Properties predicted by machine learning for possibly hypothetical materials (not first-principles results)

ordered MgIn0.2Ga0.8 (space group P4/mmm) was studied in ML-r²SCAN, where its spectral reflectance R(λ) at 650 nm equals 87.1 %. SrCaP2Ir4Rh (space group P4/mmm) was studied in ML-r²SCAN, where its spectral reflectance R(λ) at 650 nm equals 54.0 %.